Machine-learning estimates, not calculations

Calculations on I4/mcm Hf2Si(101) on Fm-3m Pb(100) with surrogate r2SCAN+rVV10 yield a work of separation of 1.97 J m-2.